| Formula | Symmetry | Case | Theory | Remark | Result |
|---|---|---|---|---|---|
| Ni$_{6}$PtRhSiSr$_{6}$ | P-6m2, hexagonal | - | ML-r2SCAN | - | plasma frequency 2.68 eV |
| Ag2CoCrO4 | P4/mmm | - | ML-HSE06 | - | electronic permittivity 6.61 |
| Li$_{2}$O$_{10}$P$_{2}$PuRb$_{5}$ | P1, triclinic | - | ML-r2SCAN | - | hole mass 48 m_e |
| non-crystalline (SiO$_{2}$)$_{0.693}$(La$_{2}$O$_{3}$)$_{0.281}$(Al$_{2}$O$_{3}$)$_{0.026}$ | - | - | an ML model of a learned potential | - | density 4.24 g/cm³ |
| monolayer BiOCl on Ti3C2Cl2 | - | - | ML-r2SCAN+rVV10 | - | unrelaxed work of separation 0.21 J/m² |
| rhombohedral MgCN$_{2}$(01-12)/cubic HfO$_{2}$(110) stack | - | - | ML-r2SCAN+rVV10 with HSE06 band edges | - | valence offset (film less substrate) 0.63 eV |
| Br$_{6}$Cs$_{3}$Tl | P2$_{1}$/c, monoclinic | - | ML-r2SCAN+rVV10 | - | predicted band gap 2.13 eV |
| Fm-3m Ag(111) on Fm-3m VN(100) | - | - | ML-r2SCAN+rVV10 | this method failed a lab check | work of separation 1.34 J/m² |
| C | P63/mmc | dilute O solute on C's site | ML-r2SCAN+rVV10 | - | heat of solution from its element 3.23 eV |
| GaO$_{3}$Sc | Pnma, orthorhombic | Sc vacancy hopping, ion charge: 3, path: the easiest | ML-r2SCAN on a learned potential's paths | - | migration barrier 2.83 eV |
| Na$_{2}$NpTe$_{3}$ | C2/m, monoclinic | - | ML-r2SCAN+rVV10 | - | hole mass 2.90 m_e |
| Rh$_{2}$Sn/GaN(000-1) | - | - | ML-r2SCAN with HSE06 band edges | this method failed a lab check | electron barrier 1.87 eV |